Machine-learning estimates for real and hypothetical materials

With ML-r²SCAN, we obtain for C and O on each other's sites in Al4CO4 [Cmc21] (charge: 0) an energy required to interchange two atoms on nearby lattice sites of 3.84 eV.
With ML-r²SCAN, we obtain for the (2 1 1) surface plane of Ti5OY4 [Immm] a work function φ of 3.21 eV.
Calculations on Mg8Sn [I4/mmm] with ML-r²SCAN yield a bulk resistivity at room temperature of 9.0 micro-ohm cm.
With ML-r²SCAN, we obtain for the (100) surface of Sr2In3 [P4/m] a surface energy γ of 0.63 J m-2.